formula  theory  remark  n-SBH [eV]
β-Ga2O3(100)/Li interface  ML-r2SCAN with HSE06 band edges  this method failed a lab check  -0.19
β-Ga2O3(010)/PdSn3 interface  ML-r2SCAN with HSE06 band edges  this method failed a lab check  0.88
SiGe(001)/V2H interface  ML-r2SCAN with HSE06 band edges  this method failed a lab check  0.65
Nb2AlC on AlGaSb2(001)  ML-r2SCAN with HSE06 band edges  this method failed a lab check  0.38
4H-SiC(0001)/TiAl2 interface  ML-r2SCAN with HSE06 band edges  this method failed a lab check  1.01
SiGe(001)/LaIr2 interface  ML-r2SCAN with HSE06 band edges  this method failed a lab check  0.59
InP(001)/Ta3Au interface  ML-r2SCAN with HSE06 band edges  this method failed a lab check  0.37
Ga2AsSb(001)/Nb3Ga2 interface  ML-r2SCAN with HSE06 band edges  this method failed a lab check  0.14
diamond(110)/ZrZn interface  ML-r2SCAN with HSE06 band edges  this method failed a lab check  4.38
Au3Cu on BP(110)  ML-r2SCAN with HSE06 band edges  this method failed a lab check  1.22
c-BN(001)/CaSi interface  ML-r2SCAN with HSE06 band edges  this method failed a lab check  2.84
AlN(10-10)/Ti3Pt5 interface  ML-r2SCAN with HSE06 band edges  this method failed a lab check  2.78